Values estimated by a neural network for materials that may not exist (not first-principles results):

At the ML-r2SCAN+rVV10 level, Bi4MnTe7 in Cm shows a predicted band gap of 0.78 eV.
At the ML-HSE06 hybrid DFT level, europium orthosilicate (Eu₂SiO₄) in Pnma shows a predicted band gap of 1.95 eV.
At the ML-r2SCAN with HSE06 band edges level, Se vacancy in Cu2Al2SeS3 in C2 (remark: further charges may be stable) shows a transition level above valence band (0/-1) of 1.99 eV.
According to an ML model of the study of adsorption in HSE06+D4 (starting from r2SCAN's structures), the (11-20) surface of Pr3MgSc2Ru2Pt in P3m1 has an adsorption energy of CO by HSE06+D4 of -2.79 eV.
According to ML-r2SCAN+rVV10, C₈H₉BGdF₆N₄ in P4/nbm has a predicted band gap of 2.50 eV.
At the ML-r2SCAN meta-GGA level, Y₆Al₉Ag₁₀Au₃ in P2₁/m shows a plasma frequency of 3.34 eV.
At the ML-r2SCAN meta-GGA level, the (010) face of CrTaB₂ in Pmc2₁ shows a surface energy of 3.42 J/m2.
According to an ML model of a learned potential, a-As₂₂Sb₄₀Se₃₈ (at.%) has a density of 5.30 g/cm³.